Surrogate-model predictions

| crystal | theory | remark | work of separation [J/m²] |
|---|---|---|---|
| monoclinic Nb2Se3(10-1)/K2NiF4-type Ba2ZrS4(001) stack | surrogate r2SCAN+rVV10 | this method failed a lab check: work of separation | 0.43 |
| CaCu5-type ThIr5(10-10)/cubic LuRh2(111) stack | surrogate r2SCAN+rVV10 | - | 4.38 |
| body-centered cubic niobium(100)/trigonal tantalum hemicarbide (0001) stack | surrogate r2SCAN+rVV10 | - | 4.61 |
| rhombohedral HgIn(11-20)/cubic boron phosphide (100) stack | surrogate r2SCAN+rVV10 | this method failed a lab check: work of separation | 1.72 |
| hexagonal samarium(0001)/hexagonal molybdenum ditelluride (0001) stack | surrogate r2SCAN+rVV10 | this method failed a lab check: work of separation | 1.68 |
| tetragonal Ti4O5(100)/hexagonal Zr5Si3(0001) stack | surrogate r2SCAN+rVV10 | - | 2.76 |
| pyrite-type palladium diarsenide (110)/Pu2C3-type yttrium sesquicarbide (110) stack | surrogate r2SCAN+rVV10 | - | 2.38 |
| rhombohedral nickel subsulfide (01-12)/rhombohedral LiRhO2(10-14) stack | surrogate r2SCAN+rVV10 | this method failed a lab check: work of separation | 1.66 |
| tetragonal Mn2Au(110)/orthorhombic YGe(010) stack | surrogate r2SCAN+rVV10 | - | 2.3 |
| cubic SrTl(111)/cubic germanium(110) stack | surrogate r2SCAN+rVV10 | this method failed a lab check: work of separation | 1.64 |
| antifluorite dirhodium phosphide (100)/hexagonal Pt2B(10-10) stack | surrogate r2SCAN+rVV10 | - | 4.29 |
| monoclinic tantalum triselenide (10-1)/orthorhombic Ir2Si(001) stack | surrogate r2SCAN+rVV10 | - | 1.04 |
| cubic perovskite strontium manganite (100)/cubic copper tantalum sulfide (110) stack | surrogate r2SCAN+rVV10 | - | 1.06 |
| cubic calcium(111)/cubic Pd3Sn(111) stack | surrogate r2SCAN+rVV10 | - | 2.51 |
| Fm-3m TaN(100) on Fm-3m K2PtCl6(100) | surrogate r2SCAN+rVV10 | this method failed a lab check: work of separation | 0.5 |
| I4/mmm Pt2Si(100) on Pm-3m SrTiO3(100) | surrogate r2SCAN+rVV10 | this method failed a lab check: work of separation | 1.34 |